Machine-learning estimates, not calculations

ML-HSE06 run on theta-aluminum(III) oxide (C2/m, No. 12), La_Al-Sb_Al pair (remark: shallow levels aren't counted) finished: ε(0/2-) − Ev = 6.09 eV
ML-estimated HSE06 run on m-zirconium(IV) oxide, La_Zr-Niᵢ pair (remark: shallow levels aren't counted) finished: ε(-/2-) − Ev = 5.13 eV
surrogate HSE06 run on 4H-SiC (P63mc), Al on C's site next to I on C's site (remark: shallow levels aren't counted) finished: ε(3+/2+) − Ev = 0.41 eV
ML-predicted HSE06 run on ordered Hf₀.₅Zr₀.₅O₂ (Pc, No. 7), W_Hf-Mnᵢ pair, an ordered alloy (remark: shallow levels aren't counted) finished: ε(3-/4-) − Ev = 5.18 eV
ML-estimated HSE06 run on anatase titanium(IV) oxide, Y_Ti-Naᵢ pair (remark: shallow levels aren't counted) finished: ε(+/0) − Ev = 0.9 eV
ML-HSE06 run on beta-gallium sesquioxide, Cl_O-Li_Ga pair (remark: shallow levels aren't counted) finished: ε(0/-) − Ev = 1.33 eV
surrogate HSE06 run on baddeleyite-type hafnium(IV) oxide, Cd_Hf-Fe_Hf pair (remark: shallow levels aren't counted) finished: ε(+/0) − Ev = 0.58 eV
estimated HSE06 run on InGaZnO4 (P2/m), Zr on In's site next to interstitial O, an ordered alloy (remark: shallow levels aren't counted) finished: ε(+/-) − Ev = 2.35 eV
ML-HSE06 run on diamond cubic elemental silicon, Pt_Si-Nᵢ pair (remark: shallow levels aren't counted) finished: ε(+/0) − Ev = 0.34 eV
ML-predicted HSE06 run on 2H-MoS2 (P63/mmc), Ag on Mo's site next to interstitial N (remark: shallow levels aren't counted) finished: ε(-/2-) − Ev = 0.95 eV
ML-estimated HSE06 run on diamond (carbon), Sn_C-Mnᵢ pair (remark: shallow levels aren't counted) finished: ε(2+/+) − Ev = 1.76 eV
surrogate HSE06 run on sinoite (disilicon dinitride oxide), B_Si-Lu_Si pair (remark: shallow levels aren't counted) finished: ε(0/-) − Ev = 1.42 eV
ML-predicted HSE06 run on wurtzite AlN (P63mc), As on N's site next to B on Al's site (remark: shallow levels aren't counted) finished: ε(2+/+) − Ev = 1.19 eV
estimated HSE06 run on alpha-quartz silicon(IV) oxide (P3₂21, No. 154), F_O-Y_Si pair (remark: shallow levels aren't counted) finished: ε(0/2-) − Ev = 6.52 eV
ML-HSE06 run on rocksalt magnesium monoxide, Ga_Mg-Niᵢ pair (remark: shallow levels aren't counted) finished: ε(+/-) − Ev = 5.5 eV
estimated HSE06 run on wurtzite GaN (P63mc), C on Ga's site next to interstitial Cu (remark: shallow levels aren't counted) finished: ε(2+/0) − Ev = 2.13 eV
ML-HSE06 run on bixbyite diindium trioxide (Ia3̄, No. 206), Be_In-Mg_In pair (remark: shallow levels aren't counted) finished: ε(+/0) − Ev = 0.84 eV